Machine-learning estimates for real and hypothetical materials (not first-principles results):

- SnCa on top of amorphous SiO2: ML-r2SCAN (remark: a learned potential made the glass) unrelaxed work of separation 1.6 J/m²
- crystalline PtRu on top of amorphous ZrO2: ML-r2SCAN (remark: a learned potential made the glass) unrelaxed work of separation 1.6 J/m²
- MnTa on top of amorphous Al2O3, with 7 O/nm² at the interface: ML-r2SCAN (remark: a learned potential made the glass) unrelaxed work of separation 2.1 J/m²
- Ru3Ta on top of amorphous HfO2, with 4.5 O/nm² at the interface: ML-r2SCAN (remark: a learned potential made the glass) unrelaxed work of separation 2.9 J/m²
- Al3Pt on top of amorphous HfSiO4: ML-r2SCAN (remark: a learned potential made the glass) unrelaxed work of separation 1.3 J/m²
- Bi3Ga on top of amorphous HfO2: ML-r2SCAN (remark: a learned potential made the glass) unrelaxed work of separation 0.4 J/m²
- MoPb on top of amorphous HfO2: ML-r2SCAN (remark: a learned potential made the glass) unrelaxed work of separation 0.3 J/m²
- crystalline MoAlN2 on top of amorphous Al2O3, with 2 O/nm² at the interface: ML-r2SCAN (remark: a learned potential made the glass) unrelaxed work of separation 3.2 J/m²
- AlTc on top of amorphous ZrO2: ML-r2SCAN (remark: a learned potential made the glass) unrelaxed work of separation 2.4 J/m²
- crystalline TaTi on top of amorphous Al2O3: ML-r2SCAN (remark: a learned potential made the glass) unrelaxed work of separation 3.9 J/m²
- CdGa on top of amorphous ZrO2, with 2 O/nm² at the interface: ML-r2SCAN (remark: a learned potential made the glass) unrelaxed work of separation 1.9 J/m²
- crystalline Ta3HfC4 on top of amorphous ZrO2, with 2 O/nm² at the interface: ML-r2SCAN (remark: a learned potential made the glass) unrelaxed work of separation 4.1 J/m²
- largely disordered Al3Mg on top of amorphous ZrO2, with 4.5 O/nm² at the interface: ML-r2SCAN (remark: a learned potential made the glass) unrelaxed work of separation 3.4 J/m²
- AuAl on top of amorphous ZrO2: ML-r2SCAN (remark: a learned potential made the glass) unrelaxed work of separation 2.1 J/m²
- RuZr on top of amorphous HfO2, with 2 O/nm² at the interface: ML-r2SCAN (remark: a learned potential made the glass) unrelaxed work of separation 3.6 J/m²
- crystalline Hf3WN4 on top of amorphous ZrO2, with 4.5 O/nm² at the interface: ML-r2SCAN (remark: a learned potential made the glass) unrelaxed work of separation 5.5 J/m²
- Ti3Co on top of amorphous SiO2: ML-r2SCAN (remark: a learned potential made the glass) unrelaxed work of separation 3.0 J/m²
- ScRe on top of amorphous Al2O3: ML-r2SCAN (remark: a learned potential made the glass) unrelaxed work of separation 3.6 J/m²
- crystalline Ru3Zr on top of amorphous SiO2: ML-r2SCAN (remark: a learned potential made the glass) unrelaxed work of separation 2.1 J/m²
- Ta3Y on top of amorphous ZrO2, with 2 O/nm² at the interface: ML-r2SCAN (remark: a learned potential made the glass) unrelaxed work of separation 4.0 J/m²
- TiW on top of amorphous HfSiO4, with 7 O/nm² at the interface: ML-r2SCAN (remark: a learned potential made the glass) unrelaxed work of separation 2.1 J/m²
- largely disordered Au3Al on top of amorphous ZrO2: ML-r2SCAN (remark: a learned potential made the glass) unrelaxed work of separation 1.7 J/m²
- Co3Cd on top of amorphous SiO2: ML-r2SCAN (remark: a learned potential made the glass) unrelaxed work of separation 0.3 J/m²
- crystalline AlTc on amorphous Al2O3 with 7 O/nm² between them: ML-r2SCAN (remark: a learned potential made the glass) unrelaxed work of separation 2.5 J/m²